formula	symmetry	theory	result
K3 O9 Te2 Tl1	Cmmm	ML-r2SCAN	predicted gap slope with log volume -5.5 eV
BaCa₃Ga₂ intermetallic	C2/m	ML-r2SCAN	reflectance (650 nm) 56 %
Co8Zn	I4/mmm	ML-r2SCAN	log moment slope with log volume 0.4
Ga₂O₃(01-12) [R-3c] on a CsO(011) [Immm] substrate, fit 2	-	ML-r2SCAN+rVV10 with HSE06 band edges	conduction offset (film less substrate) -2.5 eV